Surrogate-model predictions

Formula, Theory, Remark, Result
Fm-3m Mg2Si(111) on F-43m ZnTe(111)B, ML-r2SCAN+rVV10, -, work of interfacial separation 0.97 J/m^2
orthorhombic BiVO4 (010) on orthorhombic NaMgF3 (001), ML-r2SCAN+rVV10, -, work of interfacial separation 0.74 J/m^2
cubic Rh (100) on orthorhombic Bi2Al4O9 (010), ML-r2SCAN+rVV10, this method failed a lab check: work of separation, work of interfacial separation 0.77 J/m^2
tetragonal MoO2 (100) on hexagonal Mg (10-10), ML-r2SCAN+rVV10, -, work of interfacial separation 2.36 J/m^2
P-6m2 NbN(10-12) on Pmmn Ag3Sn(001), ML-r2SCAN+rVV10, -, work of interfacial separation 2.7 J/m^2
cubic AlAs (110) on rhombohedral RbSmSe2 (10-11), ML-r2SCAN+rVV10, -, work of interfacial separation 0.33 J/m^2
Sn (100) on top of Al2SiO5 (001), ML-r2SCAN+rVV10, this method failed a lab check: a work of adhesion's change between two substrates, work of separation (WoS) 0.55 J/m^2
cubic NiSi2 (110) on cubic V (100), ML-r2SCAN+rVV10, -, work of interfacial separation 3.79 J/m^2
cubic Cu (111) on cubic Nb3Au (100), ML-r2SCAN+rVV10, -, work of interfacial separation 3.61 J/m^2
Y (0001) on top of Ni2Si (210), ML-r2SCAN+rVV10, "this method has passed no lab check, and failed one on pairs that react", work of separation (WoS) 3.53 J/m^2
tetragonal Ta5Ge3 (110) on trigonal ThCu2P2 (0001), ML-r2SCAN+rVV10, this method failed a lab check: work of separation, work of interfacial separation 2.63 J/m^2
cubic RuAl (110) on monoclinic Ba2Bi2O5 (011), ML-r2SCAN+rVV10, this method failed a lab check: work of separation, work of interfacial separation 1.4 J/m^2
cubic AlP (110) on tetragonal RbAgO (110), ML-r2SCAN+rVV10, -, work of interfacial separation 0.48 J/m^2
hexagonal NiSb (0001) on tetragonal VNi3 (112), ML-r2SCAN+rVV10, -, work of interfacial separation 3.91 J/m^2
cubic Fe4N (100) on rhombohedral KHoS2 (10-11), ML-r2SCAN+rVV10, this method failed a lab check: work of separation, work of interfacial separation 1.38 J/m^2
monoclinic TaSb2 (20-1) on cubic TmTl (110), ML-r2SCAN+rVV10, -, work of interfacial separation 1.79 J/m^2
cubic ZrMo2 (100) on tetragonal YSi2 (101), ML-r2SCAN+rVV10, -, work of interfacial separation 3.79 J/m^2
hexagonal Be (0001) on trigonal IrGe4 (0001), ML-r2SCAN+rVV10, -, work of interfacial separation 2.72 J/m^2
P4132 Ta3Al2C(100) on Pm-3m TmIn3(100), ML-r2SCAN+rVV10, -, work of interfacial separation 2.93 J/m^2
cubic ZrRh3 (100) on tetragonal IrO2 (101), ML-r2SCAN+rVV10, -, work of interfacial separation 4.34 J/m^2
P63/mmc Ta3AlC2(0001) on P63/mmc La(0001), ML-r2SCAN+rVV10, -, work of interfacial separation 3.09 J/m^2
cubic NdPt2 (100) on trigonal La2O2S (01-11), ML-r2SCAN+rVV10, this method failed a lab check: work of separation, work of interfacial separation 1.35 J/m^2
cubic Pt (111) on cubic LaPb3 (100), ML-r2SCAN+rVV10, -, work of interfacial separation 3.45 J/m^2
trigonal CaMg2N2 (10-11) on trigonal Hf2N2S (01-11), ML-r2SCAN+rVV10, -, work of interfacial separation 1.47 J/m^2